Crystal & Space group & Case & Functional & Phononic thermal diffusivity [mm²/s] \\
\hline
tetragonal Mg$_2$SiNi$_2$GeO$_8$ & No. 82 & at 300 K & ML-r2SCAN+U & 5 \\
triclinic Cs$_2$NaSbF$_6$ & No. 2 & at 300 K & ML-r²SCAN & 0.36 \\
rhombohedral MnGeO$_3$ (manganese metagermanate) & No. 148 & at 300 K & ML-r2SCAN+U & 3.7 \\
rhombohedral Ca$_5$GeSb$_2$ & No. 166 & at 300 K & ML-r2SCAN+rVV10 & 1.6 \\
tetragonal RhGeSbO$_6$ & No. 102 & at 300 K & ML-r2SCAN+U & 12 \\
BaAgAs & P63/mmc & at 300 K & ML-r2SCAN+rVV10 & 2.3 \\
orthorhombic Na$_2$PuBr$_6$ & No. 58 & at 300 K & ML-r2SCAN+U+rVV10 & 0.39 \\
Sm3RhO7 & Amm2 & at 300 K & ML-r²SCAN & 1.1 \\
monoclinic NaCrP$_2$O$_7$ (sodium chromium pyrophosphate) & No. 5 & at 300 K & ML-r2SCAN+U & 1.2 \\
Na2Mn3O4 & Immm & at 300 K & ML-r²SCAN & 1.6 \\
La4CoCu3O10 & P-1 & at 300 K & ML-r2SCAN+U & 1.0 \\
rhombohedral CuPtF$_6$ & No. 148 & at 300 K & ML-r²SCAN & 1.7 \\